Machine-learning estimates, not calculations

We ran estimated r2SCAN+rVV10 on monoclinic ZrS₃ (001) covered by C49 ZrSi₂ (010) (remark: this method failed a lab check: work of separation) and found that its work of interfacial separation is 2.05 J/m2. We ran estimated r2SCAN+rVV10 on Fd-3m YPt2(100) on Pnma Ru2Si(001) and found that its work of interfacial separation is 3.4 J/m2. We ran estimated r2SCAN+rVV10 on rock-salt HoS (100) covered by orthorhombic MoP₂ (111) and found that its work of interfacial separation is 1.62 J/m2. When tetragonal InGaAs₂ (001) [zincblende (100)] covered by skutterudite IrAs₃ (100) is calculated with estimated r2SCAN+rVV10, the work of interfacial separation is 1.18 J/m2. When a film of Cu₃Au (111) on GaPO₄ (011̄2) is calculated with estimated r2SCAN+rVV10 (remark: this method failed a lab check: a work of adhesion's change between two substrates), the work of separation (WoS) is 0.98 J/m2. We ran estimated r2SCAN+rVV10 on cubic Y₂O₃ (110) covered by cubic ZrB₁₂ (110) (remark: this method failed a lab check: work of separation) and found that its work of interfacial separation is 2.46 J/m2. We ran estimated r2SCAN+rVV10 on P-421c Pd4S(001) on I4/mcm Zr2Si(101) and found that its work of interfacial separation is 4.66 J/m2. When Pnma Ni2Ge(101) on Pnma TiB(101) is calculated with estimated r2SCAN+rVV10, the work of interfacial separation is 4.27 J/m2.